Estimated by a model fitted to DFT

With ML-estimated HSE06, we obtain for In on Hf's site next to Ni on Hf's site in monoclinic HfO2 (P21/c) (remark: shallow levels aren't counted) a (0/-) defect level above the top of the valence band of 0.99 eV.
With ML-estimated HSE06, we obtain for a substitutional calcium impurity at the zirconium site adjacent to a substitutional barium impurity at the zirconium site (Ca$_{\mathrm{Zr}}$–Ba$_{\mathrm{Zr}}$) in monoclinic ZrO$_{2}$ (P2$_{1}$/c) (remark: shallow levels aren't counted) a (+/0) defect level above the top of the valence band of 0.68 eV.